# Estimates from a network trained on simulations for possibly hypothetical materials

Q: What does ML-DFT (r2SCAN) give for K2Na2TiO4 [C2/m] (at 300 K)?
A: The four phonon percent of heat carrying phonons scattering is 14.7.

Task: estimate the ML-DFT (r2SCAN) result for BaCaCu2F8 [I-4] (at 300 K).
Answer: four phonon percent of heat carrying phonons scattering 20.2

Task: estimate the ML-r²SCAN+U result for Ba$_{3}$B$_{2}$O$_{6}$ [R$\bar{3}$c, no. 167] (at 300 K).
Answer: four phonon percent of heat carrying phonons scattering 25.7

Q: What does ML-r²SCAN+U give for Sr$_{2}$Mn$_{2}$PbO$_{8}$ [C2/m, no. 12] (at 300 K)?
A: The four phonon percent of heat carrying phonons scattering is 5.24.